Estimated by a model fitted to DFT

Formula, Method, Remark, Work of separation [J/m²]
ErSb(100) [Fm-3m]/MnSe(100) [Fm-3m] interface, ML-r2SCAN+rVV10, this method failed a lab check: work of separation, 0.91
C2/m NbAs2(001) on Cmc21 Ge2ON2(010), ML-r2SCAN+rVV10, this method failed a lab check: work of separation, 2.75
Ni2B(101) [I4/mcm]/MgPd(100) [Pm-3m] interface, ML-r2SCAN+rVV10, -, 3.61
NbO(100) [Pm-3m]/ZrB2(10-11) [P6/mmm] interface, ML-r2SCAN+rVV10, -, 3.92
P63mc MoN(10-10) on F-43m AlP(110), ML-r2SCAN+rVV10, this method failed a lab check: work of separation, 2.54
Co(10-10) [P6_3/mmc]/SmSF(001) [P4/nmm] interface, ML-r2SCAN+rVV10, this method failed a lab check: work of separation, 1.81
HoS(100) [Fm-3m]/TiH2(101) [I4/mmm] interface, ML-r2SCAN+rVV10, -, 1.25
MgCu2(111) [Fd-3m]/SrTl(111) [Pm-3m] interface, ML-r2SCAN+rVV10, -, 1.86
SrZrO3(001) [Pnma]/Bi2Al4O9(100) [Pbam] interface, ML-r2SCAN+rVV10, -, 0.89
LaZn5(0001) [P6/mmm]/HfRu(100) [Pm-3m] interface, ML-r2SCAN+rVV10, -, 3.73
Ti5Si3(0001) [P6_3/mcm]/Ti2O(0001) [P-3m1] interface, ML-r2SCAN+rVV10, -, 4.34
ScPd3(100) [Pm-3m]/RuO2(110) [P4_2/mnm] interface, ML-r2SCAN+rVV10, -, 3.49
V(110)/Pd2Si(0001) (Fe2P structure) interface, ML-r2SCAN+rVV10, "this method has passed no lab check, and failed one on pairs that react", 3.96
BaTiO3(110) [P4mm]/Gd3BiO3(100) [C2/m] interface, ML-r2SCAN+rVV10, -, 1.79
Cr3C2(001) [Pnma]/Ni3Ge(100) [Pm-3m] interface, ML-r2SCAN+rVV10, -, 5.42
Cu2ZnGeS4(001) [I-42m]/MgS(100) [Fm-3m] interface, ML-r2SCAN+rVV10, -, 0.8